{"compound": "interface of InPSb (Sb fraction 0.3125) with AlGaSb (Al fraction 0.125), coherently strained to (001)-oriented In₀.₁₂₅Al₀.₈₇₅Sb", "method": "ML-HSE06 with spin–orbit coupling", "remark": "this method failed a lab check", "conduction band offset Ec(Al₀.₁₂₅Ga₀.₈₇₅Sb) − Ec(InP₀.₆₈₇₅Sb₀.₃₁₂₅) [eV]": 0.50}
{"compound": "Pt₂Zn₅", "space_group": "I4/mmm, tetragonal", "system": "(001) surface plane", "method": "an ML model of the study of adsorption in HSE06 (starting from r²SCAN's structures)", "H adsorption energy (HSE06) [eV]": -0.03}
{"compound": "Y₃NiAl", "space_group": "Pnma, orthorhombic", "method": "ML-DFT-r2SCAN", "modulus of rigidity [GPa]": 27.6}
{"compound": "C6H7Br2N", "space_group": "P21/c", "method": "ML-DFT-r2SCAN", "κL (avg., isotopically pure, 300 K, r2SCAN-BTE) [W m⁻¹ K⁻¹]": 1.00}
{"compound": "N-ended MoN(112̄0) (δ-MoN structure)–Hf(0001) interface", "method": "ML-r²SCAN+rVV10", "remark": "this method failed a lab check", "W_sep [J/m2]": 4.79}
{"compound": "Rb₂HgO₂(001) [I4/mmm] grown on TiS₂(0001) [P3̄m1]", "method": "ML-r²SCAN+rVV10 with HSE06 band edges", "valence band offset Ev(Rb₂HgO₂) − Ev(TiS₂) [eV]": -0.26}
{"compound": "P42/mnm TaO2(100) on F-43m BP(111)A, fit 3", "method": "ML-r²SCAN+rVV10", "remark": "this method failed a lab check", "W_sep [J/m2]": 2.25}
{"compound": "R-3m Sb2Te3(0001) on P-3m1 BaMg2Sb2(0001), fit 2", "method": "ML-r²SCAN+rVV10 with HSE06 band edges", "valence band offset Ev(Sb₂Te₃) − Ev(BaMg₂Sb₂) [eV]": -0.42}
{"compound": "a-Al₂O₃/MnTi interface, interfacial oxygen 7 nm⁻²", "method": "ML-DFT-r2SCAN", "remark": "a learned potential made the glass; this method failed a lab check", "effective metal work function [eV]": 4.14}
{"compound": "amorphous Ag₀.₄₇P₀.₁₃Te₀.₄", "method": "ML-r²SCAN+rVV10", "remark": "a learned potential made the glass", "Young's modulus [GPa]": 35.2}
{"compound": "FePt₂Cu", "space_group": "Pmmm, orthorhombic", "system": "Pt_Fe–Fe_Pt double antisite, charge: 0", "method": "ML-DFT-r2SCAN", "site-exchange energy for two neighboring atoms [eV]": 0.54}
{"compound": "interface of InGaAs (In fraction 0.875) with InGaAs (In fraction 0.5), coherently strained to (001)-oriented ZnS₀.₈₇₅Se₀.₁₂₅", "method": "ML-HSE06 with spin–orbit coupling", "remark": "this method failed a lab check", "conduction band offset Ec(In₀.₅Ga₀.₅As) − Ec(In₀.₈₇₅Ga₀.₁₂₅As) [eV]": 0.31}